Estimated by a model fitted to DFT

According to estimated r2SCAN+rVV10, trigonal HfS₂ (0001)/cubic SiC₂N₄ (111) has a work of separation of 0.57 J/m².
According to estimated r2SCAN+rVV10, cubic TbTe (100)/cubic Ti₃InN (100) has a work of separation of 2.04 J/m².
According to estimated r2SCAN+rVV10, orthorhombic ScSi (111)/SiC (111)B (F-43m) (remark: this method failed a lab check: work of separation) has a work of separation of 2.92 J/m².
At the estimated r2SCAN+rVV10 level, tetragonal PdHg (111)/tetragonal Bi₂O₂Se (103) (remark: this method failed a lab check: work of separation) shows a work of separation of 1.12 J/m².